Machine-learning estimates, not calculations

Compound & Symmetry & System & Method & Remark & Result \\
\hline
HfO2 & Pca21 & 1NN complex of N occupying one O site with As on the Hf sublattice & surrogate HSE06 & shallow levels aren't counted & -2/-4 charge-state transition energy above the VBM 5.14 eV \\
4H-SiC & - & F in place of one Si atom beside a Cd atom occupying a C site & ML-HSE06 & shallow levels aren't counted & ε(+3/+2) above the valence band maximum 0.07 eV \\